ML-r2SCAN+rVV10 predicts that amorphous Ge43B38Bi12Ti7 oxide (remark: a learned potential made the glass) has a Young's modulus of 40.7 GPa.